Estimated by a model fitted to DFT

Task: estimate the surrogate r2SCAN+rVV10 result for Im-3m W(110) on P6/mmm MgB2(10-10).
Answer: separation work 5.3 J/m²

Task: estimate the surrogate r2SCAN+rVV10 result for Ce (001)/Ni2Si (101) (Co2Si structure) (remark: this method has passed no lab check, and failed one on pairs that react).
Answer: ideal work of separation (W_sep) 3.5 J/m²

Task: estimate the surrogate r2SCAN+rVV10 result for cubic TiRu (100) on a cubic Ti2C (100) substrate.
Answer: separation work 5.8 J/m²

Q: What does surrogate r2SCAN+rVV10 give for cubic PrB6 (111) on a cubic SrS (100) substrate (remark: this method failed a lab check: work of separation)?
A: The separation work is 0.5 J/m².

Task: estimate the surrogate r2SCAN+rVV10 result for I4/mcm CuAl2(110) on Pmmn RuB2(001).
Answer: separation work 3.8 J/m²

Task: estimate the surrogate r2SCAN+rVV10 result for cubic TiRe (100) on a cubic Pb (110) substrate.
Answer: separation work 2.7 J/m²

Task: estimate the surrogate r2SCAN+rVV10 result for cubic ZnTe (111)B on a cubic GeTe (111) substrate.
Answer: separation work 0.6 J/m²

Task: estimate the surrogate r2SCAN+rVV10 result for orthorhombic Ni2Si (001) on an orthorhombic ZrGe2 (010) substrate.
Answer: separation work 3.5 J/m²

Q: What does surrogate r2SCAN+rVV10 give for cubic Ag (100) on an orthorhombic TaB (010) substrate?
A: The separation work is 3.1 J/m².

Q: What does surrogate r2SCAN+rVV10 give for Na (110)/Zr-terminated Zr2SnC (0001) (211 MAX structure) (remark: this method has passed no lab check, and failed one on pairs that react)?
A: The ideal work of separation (W_sep) is 1.3 J/m².

Q: What does surrogate r2SCAN+rVV10 give for cubic ScPt (110) on a tetragonal MgTa2O6 (101) substrate (remark: this method failed a lab check: work of separation)?
A: The separation work is 1.4 J/m².

Q: What does surrogate r2SCAN+rVV10 give for rhombohedral PtCoO2 (01-12) on an orthorhombic BaPdS2 (110) substrate (remark: this method failed a lab check: work of separation)?
A: The separation work is 1.4 J/m².

Task: estimate the surrogate r2SCAN+rVV10 result for cubic Ti2C (100) on a cubic BaZrO3 (100) substrate (remark: this method failed a lab check: work of separation).
Answer: separation work 2.9 J/m²

Task: estimate the surrogate r2SCAN+rVV10 result for P63/mmc Ru(10-10) on Imma BaAg2(121).
Answer: separation work 2.5 J/m²

Q: What does surrogate r2SCAN+rVV10 give for cubic Fe (110) on a cubic YIr2 (100) substrate?
A: The separation work is 3.8 J/m².

Task: estimate the surrogate r2SCAN+rVV10 result for tetragonal CuPN2 (100) on a rhombohedral Sr2NI (10-14) substrate.
Answer: separation work 2.3 J/m²

Task: estimate the surrogate r2SCAN+rVV10 result for orthorhombic NaMgF3 (010) on a cubic NaCl (110) substrate.
Answer: separation work 0.5 J/m²

Task: estimate the surrogate r2SCAN+rVV10 result for C2/m Ni3Sn4(100) on R-3m PtCoO2(01-12).
Answer: separation work 2.1 J/m²

Q: What does surrogate r2SCAN+rVV10 give for tetragonal CaO2 (001) on a SiO2 (001) (I-42d) substrate?
A: The separation work is 1.2 J/m².

Q: What does surrogate r2SCAN+rVV10 give for hexagonal Ni3N (10-11) on an orthorhombic RuB2 (001) substrate?
A: The separation work is 5 J/m².

Task: estimate the surrogate r2SCAN+rVV10 result for tetragonal MnPt (101) on a tetragonal CaHI (001) substrate (remark: this method failed a lab check: work of separation).
Answer: separation work 0.3 J/m²

Q: What does surrogate r2SCAN+rVV10 give for trigonal TiTe2 (0001) on an orthorhombic BaBr2 (100) substrate (remark: this method failed a lab check: work of separation)?
A: The separation work is 0.2 J/m².

Task: estimate the surrogate r2SCAN+rVV10 result for cubic NiAl (110) on a tetragonal AlInP2 (112) [zincblende (110)] substrate (remark: this method failed a lab check: work of separation).
Answer: separation work 1.6 J/m²

Task: estimate the surrogate r2SCAN+rVV10 result for cubic TbHg (110) on a tetragonal TaP (103) substrate.
Answer: separation work 2.4 J/m²